Learned estimates of DFT results (not simulated directly)

| Compound | Method | Free energy change per solute atom on segregation from the bulk to grain boundaries [eV] |
|---|---|---|
| Hf in the Ag matrix (T = 600 K) | ML-DFT (r2SCAN) | -0.09 |